# Output of a DFT surrogate

ZrSi2(001) (Cmcm) grown on TiSe(10-10) (P63/mmc) by ML-r2SCAN+rVV10 (remark: this method failed a lab check) => work of separation (WoS) 1.38 J/m²